Approximate values from a learned model for possibly hypothetical materials

Formula & Method & Remark & n-type Schottky barrier [eV] \\
\hline
ScPd$_{2}$Ga contact to CdSe (0001) & ML-r2SCAN with HSE06 band edges & this method failed a lab check & -0.46 \\
Y$_{3}$Si$_{5}$ contact to AlGaN$_{2}$ (10$\bar{1}$0) & ML-r2SCAN with HSE06 band edges & this method failed a lab check & 1.54 \\
MoRh3 on diamond(111) & ML-r2SCAN with HSE06 band edges & this method failed a lab check & 4.28 \\
TiCu$_{2}$Al contact to β-Ga$_{2}$O$_{3}$ (100) & ML-r2SCAN with HSE06 band edges & this method failed a lab check & 0.10 \\
V$_{3}$Pt contact to Si (111), with As segregated at the interface & ML-r2SCAN with HSE06 band edges & this method failed a lab check & 0.47 \\
AuCu contact to ZnO (000$\bar{1}$) & ML-r2SCAN with HSE06 band edges & this method failed a lab check & 0.74 \\
TiNi$_{2}$Ga contact to 3C-SiC (100) & ML-r2SCAN with HSE06 band edges & this method failed a lab check & 0.53 \\
Hf$_{2}$Ni contact to AlN (000$\bar{1}$) & ML-r2SCAN with HSE06 band edges & this method failed a lab check & 1.52 \\
ScRe2 on AlGaN2(000-1) & ML-r2SCAN with HSE06 band edges & this method failed a lab check & 0.75 \\
ErSb contact to β-Ga$_{2}$O$_{3}$ (010) & ML-r2SCAN with HSE06 band edges & this method failed a lab check; 4f levels left out & 0.15 \\
CaAl$_{2}$ contact to AlGaN$_{2}$ (0001) & ML-r2SCAN with HSE06 band edges & this method failed a lab check & 1.07 \\
La$_{3}$Sn$_{7}$ contact to GaAs (100) & ML-r2SCAN with HSE06 band edges & this method failed a lab check & 0.37 \\
ErPt$_{3}$ contact to InAlP$_{2}$ (110) & ML-r2SCAN with HSE06 band edges & this method failed a lab check; 4f levels left out & 1.15 \\
Hf$_{2}$Pd contact to CdSe (0001) & ML-r2SCAN with HSE06 band edges & this method failed a lab check & -0.49 \\
MoN on Ga2AsSb(001) & ML-r2SCAN with HSE06 band edges & this method failed a lab check & 0.16 \\
Ni$_{4}$B$_{3}$ contact to 6H-SiC (000$\bar{1}$) & ML-r2SCAN with HSE06 band edges & this method failed a lab check & 0.95 \\